Li₂CaMg(PO₄)₂ (space group #15) | ML-DFT (r2SCAN) | static dielectric constant 9.0
Ca₄Mn₃O₃(PO₃)₃(CO₃) (space group #173) | ML-r2SCAN+U and HSE06 | static dielectric constant 10.5
Ca₂LaAgS₄ (space group #10) | ML-PBE0 | static dielectric constant 18.9
Ca2Zn2As2O (space group P-1) | ML-DFT (r2SCAN) | static dielectric constant 19.0
ordered Cd₀.₂₅Zn₀.₇₅Se (space group #121) | ML-r2SCANh | static dielectric constant 9.3
Ba5Mn3O12F (space group P63/m) | ML-r2SCAN+U and HSE06 | static dielectric constant 11.4
Sr₆MgZr(BO₃)₆ (space group #148) | ML-DFT (r2SCAN) | static dielectric constant 11.3
CrVO₃ (space group #62) | ML-r2SCAN+U, with HSE06's ε∞ | static dielectric constant 16.2